| Formula | Symmetry | Case | Theory | Remark | Formation energy with Fermi level at valence band top (charge +1) [eV] |
|---|---|---|---|---|---|
| stannite-type Cu2HgSnS4 | - | Y incorporated on the Hg sublattice, growth conditions giving the lowest defect formation energy | ML-r2SCAN with HSE06 band edges | further charges may be stable | 0.7 |
| sodalite-type Mg4P6N12S | - | As incorporated on the S sublattice, growth conditions giving the lowest defect formation energy | ML-r2SCAN with HSE06 band edges | further charges may be stable | -0.8 |
| barium titanium sulfide (BaTiS3) | P6_3cm | S-on-Ti antisite defect, growth conditions giving the lowest defect formation energy | ML-r2SCAN with HSE06 band edges | further charges may be stable | 1.5 |
| LaSb5O12 | R-3m | I incorporated on the O sublattice, growth conditions giving the lowest defect formation energy | ML-r2SCAN with HSE06 band edges | further charges may be stable | 0.0 |
| Cu2CdSnOS3 | P1 | Li incorporated on the Cd sublattice, growth conditions giving the lowest defect formation energy | ML-r2SCAN with HSE06 band edges | further charges may be stable | 1.2 |
| barium hexathiohypodiphosphate (Ba2P2S6) | P2_1/c | F incorporated on the S sublattice, growth conditions giving the lowest defect formation energy | ML-r2SCAN+rVV10 with HSE06 band edges | further charges may be stable | -0.5 |
| LiCuO | I4/mmm | interstitial H, growth conditions giving the lowest defect formation energy | ML-r2SCAN with HSE06 band edges | further charges may be stable | 1.1 |
| YCN2 | R-3m | S on N's site, in the growth that favours it most | ML-r2SCAN with HSE06 band edges | further charges may be stable | 1.7 |
| orthorhombic antiperovskite Sr3SiO | - | Er incorporated on the Sr sublattice, growth conditions giving the lowest defect formation energy | ML-r2SCAN+rVV10 with HSE06 band edges | further charges may be stable | 0.1 |
| Sr3GaN3 | P6_3/m | La incorporated on the Ga sublattice, growth conditions giving the lowest defect formation energy | ML-r2SCAN with HSE06 band edges | further charges may be stable | 1.3 |
| kotoite (magnesium orthoborate) | - | Si incorporated on the B sublattice, growth conditions giving the lowest defect formation energy | ML-r2SCAN with HSE06 band edges | further charges may be stable | -2.5 |
| SGeTe3 | R-3 | I incorporated on the Te sublattice, growth conditions giving the lowest defect formation energy | ML-r2SCAN+rVV10 with HSE06 band edges | further charges may be stable | 1.0 |